Estimates for ideal, clean interfaces

estimated r2SCAN+rVV10 gives hexagonal Sr(10-10) covered by monoclinic Ni3Sn4(001) a work of separation W_sep of 1.72 J m⁻². estimated r2SCAN+rVV10 predicts that scheelite-type ZrGeO4(103) covered by fcc Pd(111) (remark: this method failed a lab check: work of separation) has a work of separation W_sep of 1.44 J m⁻². estimated r2SCAN+rVV10 gives Fm-3m Pt(100) on I41/a BaWO4(001) (remark: this method failed a lab check: work of separation) a work of separation W_sep of 0.84 J m⁻². estimated r2SCAN+rVV10 predicts that hexagonal YCu5(11-21) covered by tetragonal TiAl(001) has a work of separation W_sep of 3.48 J m⁻². estimated r2SCAN+rVV10 gives P-6m2 LiPd(0001) on R-3m Bi2GeTe4(0001) (remark: this method failed a lab check: work of separation) a work of separation W_sep of 1.42 J m⁻². estimated r2SCAN+rVV10 predicts that rhombohedral ZnGeO3(0001) covered by orthorhombic BaCu2Se2(001) has a work of separation W_sep of 0.97 J m⁻². estimated r2SCAN+rVV10 predicts that the Au(111)/LiF(001) (rock salt structure) interface (remark: this method failed a lab check: a work of adhesion's change between two substrates) has a work of separation W_sep of 0.41 J m⁻². estimated r2SCAN+rVV10 predicts that orthorhombic ZnSiN2(010) covered by α-Cr2O3(01-12) has a work of separation W_sep of 3.36 J m⁻². estimated r2SCAN+rVV10 gives tetragonal HfO2(100) covered by orthorhombic NiGe(001) (remark: this method failed a lab check: work of separation) a work of separation W_sep of 1.49 J m⁻². estimated r2SCAN+rVV10 gives orthorhombic RuGa2(010) covered by α-Pa(110) (remark: this method failed a lab check: work of separation) a work of separation W_sep of 3.85 J m⁻². estimated r2SCAN+rVV10 gives anti-PbCl2-type Cs2S(100) covered by orthorhombic SrCO3(101) a work of separation W_sep of 0.49 J m⁻². estimated r2SCAN+rVV10 gives rhombohedral Ga3PO7(11-20) covered by orthorhombic KO(110) a work of separation W_sep of 1.57 J m⁻². estimated r2SCAN+rVV10 gives trigonal Er2O2Se(0001) covered by trigonal TiTe2(0001) (remark: this method failed a lab check: work of separation) a work of separation W_sep of 0.47 J m⁻². estimated r2SCAN+rVV10 predicts that hexagonal YB2(10-11) covered by tetragonal Nb5Si3(110) has a work of separation W_sep of 3.16 J m⁻². estimated r2SCAN+rVV10 gives Al3Sc(111) on MgF2(101) (rutile structure) (remark: this method failed a lab check: a work of adhesion's change between two substrates) a work of separation W_sep of 0.78 J m⁻². estimated r2SCAN+rVV10 predicts that cubic MgAl2O4(110) covered by D03 Fe3Al(110) (remark: this method failed a lab check: work of separation) has a work of separation W_sep of 1.76 J m⁻².